At the ML-r²SCAN+rVV10 level, K3Li3Eu6GdI18Br3 in R3 shows an electron effective mass of 7.3 m_e.
At the ML-r²SCAN+rVV10 level, BeSc2S4 in P-421m shows an electron effective mass of 0.55 m_e.
According to ML-r²SCAN+U, tetragonal VAuO₄ in I4̄m2, #119 has an electron effective mass of 1.07 m_e.
At the ML-r2SCAN meta-GGA level, rhombohedral Gd₂CdK₇B₁₅O₃₀ in R32, #155 shows an electron effective mass of 0.68 m_e.
According to ML-r²SCAN+rVV10, triclinic C₁₆H₂₈Cl₆MnN₄ in P1̄, #2 has an electron effective mass of 11.7 m_e.
At the ML-r²SCAN+rVV10 level, triclinic Zr₂C₄N₄OF₇ in P1̄, #2 shows an electron effective mass of 8.4 m_e.
At the ML-r²SCAN+rVV10 level, rhombohedral MgSb₂I₂ in R3̄m, #166 shows an electron effective mass of 0.34 m_e.
At the ML-r²SCAN+rVV10 level, monoclinic C₁₈H₂₀N₆O₁₀ in C2, #5 shows an electron effective mass of 9.3 m_e.
According to ML-r²SCAN+rVV10, monoclinic Cs₂H₄TeO₆ in C2/c, #15 has an electron effective mass of 0.58 m_e.
According to ML-r2SCAN meta-GGA, rhombohedral MoTi₂Ta₃Sr₂N₁₁ in R3m, #160 has an electron effective mass of 0.95 m_e.
At the ML-r²SCAN+rVV10 level, monoclinic In₃CsS₅ in P2₁/c, #14 shows an electron effective mass of 0.30 m_e.
At the ML-r2SCAN meta-GGA level, cubic Pa₂BaN₄ in Fd3̄m, #227 shows an electron effective mass of 1.52 m_e.
At the ML-r²SCAN+rVV10 level, H16C11N5 in P21/c shows an electron effective mass of 6.1 m_e.
At the ML-r2SCAN meta-GGA level, Sr7Y6SeF30 in R-3 shows an electron effective mass of 11.9 m_e.
At the ML-r2SCAN meta-GGA level, monoclinic SnB₁₂Cl₁₂ in Cm, #8 shows an electron effective mass of 1.70 m_e.
According to ML-r2SCAN meta-GGA, tetragonal WZn₄N₄Te in I4̄, #82 has an electron effective mass of 0.74 m_e.